{"formula": "GaN channel with an a-Ba0.7Zr0.3O1.3 dielectric", "xc": "ML-r2SCAN with hybrid band edges", "remark": "a learned potential made the glass; this method failed a lab check", "conduction band discontinuity ΔE_c (positive if higher in Ba0.7Zr0.3O1.3) [eV]": 1.37}
{"formula": "amorphous Nb47Ta32Se21 oxide", "xc": "ML-r2SCAN+rVV10", "remark": "a learned potential made the glass", "tensile modulus [GPa]": 67}
{"formula": "USn11Li8Br32", "sg": "P1", "xc": "ML-HSEsol", "formation energy [eV per atom]": -1.12}
{"formula": "Ca3MgMnO6", "sg": "R-3c", "xc": "ML-r2SCAN+U", "effective mass of electrons [m_0]": 7.0}
{"formula": "ordered MgGeAs1.5P0.5", "sg": "C2", "xc": "ML-TASK", "predicted energy band gap [eV]": 1.94}
{"formula": "amorphous Ga21S79", "xc": "ML-r2SCAN+rVV10", "remark": "a learned potential made the glass", "tensile modulus [GPa]": 18.1}
{"formula": "Zr2La2O7", "sg": "Fd-3m", "case": "Nb_Zr", "xc": "ML-r2SCAN with HSE06 band edges", "remark": "further charges may be stable", "acceptor level (0/1-) above E_v [eV]": 4.56}
{"formula": "BeMg2B2C", "sg": "P-6m2", "xc": "ML-r2SCAN", "unscreened plasma frequency [eV]": 4.97}
{"formula": "BiGdNa3O", "sg": "Cmcm", "xc": "ML-r2SCAN", "formation energy [eV per atom]": -1.22}
{"formula": "largely disordered Ti3Ni/a-Al2O3, interfacial oxygen 2 nm⁻²", "xc": "ML-r2SCAN", "remark": "a learned potential made the glass", "unrelaxed W_sep [J/m^2]": 3.69}
{"formula": "InSb channel with an a-BO0.91N0.39 dielectric", "xc": "ML-r2SCAN with hybrid band edges", "remark": "a learned potential made the glass; this method failed a lab check", "conduction band discontinuity ΔE_c (positive if higher in B1O0.91N0.39) [eV]": 4.89}
{"formula": "Na2HTeSO5F3", "sg": "P21/c", "xc": "ML-r2SCAN", "formation energy [eV per atom]": -1.92}
{"formula": "Dy2Zr2O7", "sg": "Fd-3m", "xc": "ML-PBEsol+U", "remark": "without LO-TO splitting", "ω_max(Γ) [1/cm]": 775}
{"formula": "BaTiO3/Sr0.5Pb0.5TiO3 heterojunction (substrate: PbTiO3(001))", "xc": "an ML model of a dielectric-dependent hybrid with spin–orbit coupling", "remark": "this method failed a lab check", "conduction band discontinuity ΔE_c (positive if higher in Sr0.5Pb0.5TiO3) [eV]": 0.15}
{"formula": "a-Nb0.55Bi0.34Ti0.11O2.105", "xc": "ML-r2SCAN+rVV10", "remark": "a learned potential made the glass", "formation energy relative to the pure elements [eV per atom]": -2.51}
{"formula": "WNBr3", "sg": "P-1", "case": "V_N", "xc": "ML-r2SCAN with HSE06 band edges", "remark": "further charges may be stable", "acceptor level (0/1-) above E_v [eV]": 1.95}
{"formula": "Im-3m Na(100) on Pn-3m SiC2N4(111)", "xc": "ML-r2SCAN+rVV10 with HSE06 band edges", "remark": "this method failed a lab check", "n-type barrier height [eV]": 1.79}
{"formula": "Ca5H9N3", "sg": "I4mm", "case": "temperature: 300", "xc": "ML-r2SCAN", "direction-averaged phonon thermal conductivity of the isotopically pure crystal at 300 K from the Boltzmann transport equation with r2SCAN [W/mK]": 2.24}
{"formula": "VCo2SiB", "sg": "I4mm", "xc": "ML-r2SCAN", "formation energy [eV per atom]": -0.41}
{"formula": "AgAl3Mg2Te4Se3", "sg": "C2", "xc": "ML-r2SCAN", "remark": "without LO-TO splitting", "ω_max(Γ) [1/cm]": 349}
{"formula": "Sr4B6O12Se", "sg": "I-43m", "xc": "ML-r2SCAN", "formation energy [eV per atom]": -2.89}
{"formula": "Pt (111) (Fm-3m) deposited on RbF (100) (Fm-3m), fit 2", "xc": "ML-r2SCAN+rVV10 with HSE06 band edges", "remark": "this method failed a lab check", "n-type barrier height [eV]": 4.52}
{"formula": "RuAlO3", "sg": "P-1", "case": "V_O", "xc": "ML-HSE06", "remark": "further charges may be stable", "acceptor level (0/1-) above E_v [eV]": 1.39}
{"formula": "OsP2", "sg": "P21/c", "case": "Te on P's site", "xc": "ML-HSE06", "remark": "further charges may be stable", "donor level (1+/0) above E_v [eV]": 1.22}
{"formula": "Er5Si3 deposited on Si (001)", "xc": "ML-r2SCAN with HSE06 band edges", "remark": "this method failed a lab check; 4f levels left out", "n-type barrier height [eV]": 0.20}
{"formula": "HgMg2Te3", "sg": "Fdd2", "case": "Hg_Mg, in the growth that favours it most", "xc": "ML-r2SCAN+rVV10 with HSE06 band edges", "remark": "further charges may be stable", "formation energy (E_F = E_g/2) [eV]": 0.02}
{"formula": "bixbyite-type In2O3 (110) covered by V (110)", "xc": "ML-r2SCAN+rVV10", "remark": "this method failed a lab check", "interface separation energy [J/m^2]": 3.72}
{"formula": "TlTbTe4", "sg": "P4/nbm", "xc": "ML-r2SCAN", "effective mass of electrons [m_0]": 0.40}
{"formula": "double-layer TaSe2", "xc": "ML-r2SCAN+rVV10", "remark": "this method failed a lab check", "separation energy per unit area [J/m^2]": 0.359}
{"formula": "Fe (110) (Im-3m) deposited on RuGa2 (111) (Fddd)", "xc": "ML-r2SCAN+rVV10 with HSE06 band edges", "remark": "this method failed a lab check", "n-type barrier height [eV]": 0.78}
{"formula": "MnCoGe", "sg": "P3m1", "xc": "ML-r2SCAN, quasi-harmonic to first order", "direction-averaged linear expansion coefficient α_L(300 K) computed with the r2SCAN functional [ppm/K]": 17.1}
{"formula": "As2Te3 (001) (C2/m)/Sc2Te3 (001) (Fddd) heterojunction", "xc": "ML-r2SCAN+rVV10 with HSE06 band edges", "valence band discontinuity ΔE_v (positive if higher in As2Te3) [eV]": -0.39}